Q: What does ML-DFT (r2SCAN) give for monoclinic Ba5TiCdRu2O13 (P21/c)?
A: The average linear thermal expansion coefficient at 300 K is 10.5 ×10⁻⁶ K⁻¹.

Q: What does ML-r2SCAN, quasi-harmonic to first order give for orthorhombic Au4Zn (Pnma)?
A: The direction-averaged linear expansion coefficient α_L(300 K) computed with the r2SCAN functional is 19.3 ×10⁻⁶ K⁻¹.

Q: What does ML-DFT (r2SCAN) give for cubic Ti2Bi2SbPdSe5 (P213)?
A: The average linear thermal expansion coefficient at 300 K is 13.4 ×10⁻⁶ K⁻¹.

Task: estimate the ML-r2SCAN, quasi-harmonic to first order result for tetragonal Cu13Tl2In3 (I-4m2).
Answer: direction-averaged linear expansion coefficient α_L(300 K) computed with the r2SCAN functional 20.4 ×10⁻⁶ K⁻¹

Q: What does ML-DFT (r2SCAN) give for hexagonal Si3P (P6322)?
A: The average linear thermal expansion coefficient at 300 K is 4.1 ×10⁻⁶ K⁻¹.

Q: What does ML-r2SCAN, quasi-harmonic to first order give for tetragonal Ru4Ni3AlSi16 (P4/mmm)?
A: The direction-averaged linear expansion coefficient α_L(300 K) computed with the r2SCAN functional is 8.3 ×10⁻⁶ K⁻¹.

Task: estimate the ML-r2SCAN, quasi-harmonic to first order result for tetragonal CaMgPdAuSe (I4/mmm).
Answer: direction-averaged linear expansion coefficient α_L(300 K) computed with the r2SCAN functional 19.0 ×10⁻⁶ K⁻¹

Task: estimate the ML-DFT (r2SCAN) result for rhombohedral Hf12C8Sb8Te (R3m).
Answer: average linear thermal expansion coefficient at 300 K 8.2 ×10⁻⁶ K⁻¹

Q: What does ML-r2SCAN, quasi-harmonic to first order give for orthorhombic MgScGeP7 (Fmm2)?
A: The direction-averaged linear expansion coefficient α_L(300 K) computed with the r2SCAN functional is 9.1 ×10⁻⁶ K⁻¹.

Task: estimate the ML-r2SCAN, quasi-harmonic to first order result for PO2 (C2/m).
Answer: direction-averaged linear expansion coefficient α_L(300 K) computed with the r2SCAN functional 14.3 ×10⁻⁶ K⁻¹

Task: estimate the ML-DFT (r2SCAN) result for ZrPt2Sn3 (P-4m2).
Answer: average linear thermal expansion coefficient at 300 K 9.2 ×10⁻⁶ K⁻¹

Q: What does ML-r2SCAN, quasi-harmonic to first order give for cubic Fe2Ru3Ga (P23)?
A: The direction-averaged linear expansion coefficient α_L(300 K) computed with the r2SCAN functional is 8.8 ×10⁻⁶ K⁻¹.

Q: What does ML-r2SCAN, quasi-harmonic to first order give for orthorhombic RbInO2 (Pna21)?
A: The direction-averaged linear expansion coefficient α_L(300 K) computed with the r2SCAN functional is 12.2 ×10⁻⁶ K⁻¹.

Task: estimate the ML-r2SCAN, quasi-harmonic to first order result for monoclinic C15H11Br2N3Zn (C2/c).
Answer: direction-averaged linear expansion coefficient α_L(300 K) computed with the r2SCAN functional 20.5 ×10⁻⁶ K⁻¹

Q: What does ML-DFT (r2SCAN) give for orthorhombic C4H9Br2NO2 (P212121)?
A: The average linear thermal expansion coefficient at 300 K is 26.5 ×10⁻⁶ K⁻¹.

Task: estimate the ML-r2SCAN, quasi-harmonic to first order result for orthorhombic MoFeSi (Cmcm).
Answer: direction-averaged linear expansion coefficient α_L(300 K) computed with the r2SCAN functional 7.6 ×10⁻⁶ K⁻¹